Neural-network predictions for real and hypothetical materials:

MgAlH5 in C2221 was studied in ML-r²SCAN+rVV10, where its theoretical density equals 1.49 g/cm³. Within ML-OFR2, Ta3Rh in Pm-3n is found to have a theoretical density of 16.2 g/cm³.